Estimates, from a fitted model

For each compound: ML-estimated Young's modulus [GPa]; ML-estimated thermal conductivity [W/(cm K)]
Er2Yb2Lu2Ti6O21 (#12) 250, 0.0210
AlCr3N 320, 0.164
Ni0.48Te0.52 90, 0.197
YbNb2 77, 0.148
CaRuW3O12 110, 0.0207
Nb1.6Ti0.4AlC 290, 0.290
Mg8Cu5 80, 0.73
MoCoV 240, 0.143
Gd4Al2O9 160, 0.0355
CoLa2 31, 0.0215
C10H9N2Cl3 13, 0.0237
TaSi0.9024Ge0.0376 300, 0.180
Dy1.9Mn0.1Ni0.87Si2.95 170, 0.097
NaGa4TbS8 (#70) 57, 0.0136
RuO1.94S0.06 260, 0.186
n = 2 Ruddlesden–Popper phase Pr2SrAl2O7 250, 0.0383